Estimated by a model fitted to DFT

[ML-predicted r2SCAN+rVV10] P63mc aluminum nitride (10-10)/P-31m lithium hexafluorozirconate (10-11) interface: work of separation = 1.08 J/m²
[ML-predicted r2SCAN+rVV10] P63/mmc niobium diselenide (0001)/C2/m magnesium metavanadate (001) interface (remark: this method failed a lab check: work of separation): work of separation = 0.28 J/m²
[ML-predicted r2SCAN+rVV10] Cmmm Nb5B6(010)/Fm-3m barium selenide (100) interface (remark: this method failed a lab check: work of separation): work of separation = 1.35 J/m²
[ML-predicted r2SCAN+rVV10] P-3m1 Ni2In3(01-11)/I4/mmm diplatinum silicide (112) interface: work of separation = 2.33 J/m²
[ML-predicted r2SCAN+rVV10] P21/m tantalum triselenide (001)/Fm-3m aluminum(110) interface: work of separation = 1.02 J/m²
[ML-predicted r2SCAN+rVV10] I4122 CdAs2(100) on C2/c Ta2O5(100): work of separation = 0.64 J/m²
[ML-predicted r2SCAN+rVV10] Pm-3m CoAl(100) on F-43m InP(100) (remark: this method failed a lab check: work of separation): work of separation = 4.24 J/m²
[ML-predicted r2SCAN+rVV10] R-3m thorium(IV) nitride (0001)/Pnma YCuS2(001) interface: work of separation = 0.85 J/m²
[ML-predicted r2SCAN+rVV10] Fm-3m VN(100) on P-3m1 La2O2Se(0001) (remark: this method failed a lab check: work of separation): work of separation = 1.11 J/m²
[ML-predicted r2SCAN+rVV10] P63/mmc ruthenium(10-11)/Pnma hafnium monosilicide (210) interface: work of separation = 5.09 J/m²
[ML-predicted r2SCAN+rVV10] I4/mcm Hf2Si(101) on I4/m Ga2Te5(101) (remark: this method failed a lab check: work of separation): work of separation = 2.25 J/m²
[ML-predicted r2SCAN+rVV10] I-42d silver gallium selenide (110)/P-3m1 SrMg2Sb2(0001) interface: work of separation = 0.66 J/m²
[ML-predicted r2SCAN+rVV10] Pca21 HfO2(210) on C2/c Ta2O5(100): work of separation = 2.09 J/m²
[ML-predicted r2SCAN+rVV10] P-6m2 gallium selenide (0001)/Fm-3m lanthanum nitride (100) interface: work of separation = 0.47 J/m²
[ML-predicted r2SCAN+rVV10] I-4 zinc indium telluride (100)/P213 iron monosilicide (100) interface: work of separation = 1.08 J/m²
[ML-predicted r2SCAN+rVV10] Fm-3m Au(111) on R-3m NaYS2(10-11) (remark: this method failed a lab check: work of separation): work of separation = 0.78 J/m²
[ML-predicted r2SCAN+rVV10] P63/mmc Co(10-10) on Im-3m Li(100): work of separation = 2.29 J/m²
[ML-predicted r2SCAN+rVV10] P21/m TaSe3(001) on Fm-3m Co2MnSi(110): work of separation = 1.38 J/m²
[ML-predicted r2SCAN+rVV10] Im-3m tungsten(110)/Fm-3m iridium(111) interface: work of separation = 6.46 J/m²
[ML-predicted r2SCAN+rVV10] R-3m LiRhO2(10-14)/Fm-3m strontium fluoride (111) interface: work of separation = 0.59 J/m²
[ML-predicted r2SCAN+rVV10] I4/mcm Nb5Si3(110) on I41/amd Sn(110): work of separation = 2.97 J/m²
[ML-predicted r2SCAN+rVV10] Pm-3m VIr3(110) on P42/mnm SnO2(100) (remark: this method failed a lab check: work of separation): work of separation = 2.49 J/m²
[ML-predicted r2SCAN+rVV10] Fm-3m calcium(110)/I4/mcm ditantalum boride (001) interface: work of separation = 2.18 J/m²
[ML-predicted r2SCAN+rVV10] Pm-3m MgPd(100)/P63/mmc lithium peroxide (10-12) interface (remark: this method failed a lab check: work of separation): work of separation = 6.21 J/m²
[ML-predicted r2SCAN+rVV10] Fm-3m scandium antimonide (100)/P6/mmm NbAu2(10-11) interface: work of separation = 2.06 J/m²
[ML-predicted r2SCAN+rVV10] P4/nmm NdSF(001)/Pnma calcium zirconate (010) interface: work of separation = 1.33 J/m²
[ML-predicted r2SCAN+rVV10] P-6m2 WC(10-10) on P63/mmc Ti3Al(0001): work of separation = 5.46 J/m²
[ML-predicted r2SCAN+rVV10] P-6m2 tungsten carbide (11-20)/P42/ncm gold(I) bromide (001) interface (remark: this method failed a lab check: work of separation): work of separation = 1.07 J/m²
[ML-predicted r2SCAN+rVV10] Cmcm niobium monoboride (010)/P6/mmm LaZn5(11-21) interface: work of separation = 3.27 J/m²
[ML-predicted r2SCAN+rVV10] I4/mmm In(001) on Fm-3m PtIn2(111): work of separation = 1.28 J/m²
[ML-predicted r2SCAN+rVV10] I4/m Nb5Se4(110)/Pm-3m TmTl(111) interface: work of separation = 1.53 J/m²
[ML-predicted r2SCAN+rVV10] Fddd titanium disilicide (111)/Cmcm scandium digermanide (010) interface: work of separation = 2.26 J/m²